Neural-network predictions for real and hypothetical materials (not calculations)

SrZnPbF6 in P-31c by ML-r2SCAN+U and HSE06 => ε_inf 2.4
TbLu3Fe4(311) surface in Fm-3m by ML-r2SCAN => electron work function 3.1 eV
NaInSnP2(11-20) surface in R3m by ML-r2SCAN+rVV10 => ionization potential 4.4 eV
amorphous arsenic-antimony-selenium (40 at.% As, 9 at.% Sb and 51 at.% Se) by an ML model of a learned potential => density 4.5 g cm⁻³
barium diazide in Fddd by ML-r2SCAN+rVV10 => modulus of rigidity (G) 15 GPa
amorphous Zr52Ti35Ta13 oxide by ML-r2SCAN (remark: a learned potential made the glass) => DC dielectric constant 25
Nb4CdCu2SnS14 in P3 by ML-r2SCAN => E_f -0.9 eV per atom
HfSiO4(101)/Sb2Se3(100) interface by ML-r2SCAN+rVV10 with HSE06 band edges => valence-band edge of the film above that of the substrate -1.7 eV